Crystal; Symmetry; Functional; Result
GaIn31Se32S16; Cm; ML-HSEsol; estimated band gap 2.0 eV
Y3Li4SbS8; R-3m, no. 166; ML-r²SCAN; mean electron mass 0.6 m_e